Crystal & Space group & Functional & Result \\
\hline
KInSb₂S₇ & C2, #5 & ML-r²SCAN & effective mass of holes 1.74 m₀ \\
YMn2V2Bi2RhO12 & P1 & ML-r²SCAN & effective mass of holes 6.6 m₀ \\
Rb₂PuBi₉S₁₂Cl₉ & P2₁, #4 & ML-r2SCAN+rVV10 & effective mass of holes 2.53 m₀ \\
Ag₈Rh₄I₁₅Br₅ & P1̄, #2 & ML-r2SCAN+rVV10 & effective mass of holes 1.89 m₀ \\
Rb2TeS2 & Cmc21 & ML-r2SCAN+rVV10 & effective mass of holes 1.85 m₀ \\
Y(OH)S & P2₁/m, #11 & ML-r²SCAN & effective mass of holes 0.92 m₀ \\
Ag₂HgGeSe₂S₂ & C2, #5 & ML-r²SCAN & effective mass of holes 0.91 m₀ \\
Cs₂HfBrH₅ & I4mm, #107 & ML-r2SCAN+rVV10 & effective mass of holes 1.32 m₀ \\
Np2Zn2Ga4O13 & P-1 & ML-r2SCAN+rVV10, averaged at 300 K & avg. mh* 13.5 m₀ \\
TlIrS₂ & P2/c, #13 & ML-r²SCAN & effective mass of holes 0.52 m₀ \\
CaZnF₆ & C2/m, #12 & ML-r²SCAN & effective mass of holes 3.7 m₀ \\
K3Rb3La2As4O16 & P-3m1 & ML-r²SCAN & effective mass of holes 9.0 m₀ \\
C₁₆H₁₅BrN₂O₂ & Cc, #9 & ML-r2SCAN+rVV10 & effective mass of holes 9.9 m₀ \\
Cr₃SeI₄Cl₃ & C2/m, #12 & ML-r2SCAN+rVV10 & effective mass of holes 1.52 m₀ \\
SrLaCoO₄ & P2₁2₁2₁, #19 & ML-r2SCAN+U & effective mass of holes 6.8 m₀ \\
Ti₂O(PO₄) & C2/c, #15 & ML-r2SCAN+U & effective mass of holes 8.3 m₀ \\
YScW₂N₆ & C2/c, #15 & ML-r²SCAN & effective mass of holes 1.34 m₀ \\
Rb6ZnCdTeAs4 & R-3m & ML-r2SCAN+rVV10 & effective mass of holes 2.02 m₀ \\
Tl3PbZrSe4I & P41 & ML-r2SCAN+rVV10 & effective mass of holes 0.57 m₀ \\
C8H18N2NiP2S2 & P21/c & ML-r2SCAN+rVV10 & effective mass of holes 10.8 m₀ \\
Al₈CdIn₃GaP₁₄ & C2, #5 & ML-r²SCAN & effective mass of holes 0.84 m₀ \\
SrMg₂As₂ & P3̄m1, #164 & ML-r²SCAN & effective mass of holes 0.57 m₀ \\
La4Ge3S12 & R3c & ML-r²SCAN & effective mass of holes 1.81 m₀ \\
CsClF₄ & I4/mcm, #140 & ML-r²SCAN & effective mass of holes 23.1 m₀ \\
Rb₂FeP₂O₆ & C2/m, #12 & ML-r2SCAN+U & effective mass of holes 15.6 m₀ \\
CuTeCl₅ & P1̄, #2 & ML-r2SCAN+rVV10 & effective mass of holes 4.3 m₀ \\
KRuPbF₇ & Pnna, #52 & ML-r²SCAN & effective mass of holes 20.2 m₀ \\
Na6MgO4 & P63mc & ML-r2SCAN+rVV10 & effective mass of holes 9.7 m₀ \\
Zn₃Li₄Si₃O₁₂S & P4̄3n, #218 & ML-r2SCAN+U & effective mass of holes 17.2 m₀ \\
ZrHfSe₂S₂ & P3̄m1, #164 & ML-r2SCAN+rVV10 & effective mass of holes 0.51 m₀ \\
KNa3H4Se2S2 & Pm & ML-r²SCAN & effective mass of holes 1.65 m₀ \\
Sr4Si3YO12 & P-1 & ML-r2SCAN+U & effective mass of holes 6.5 m₀ \\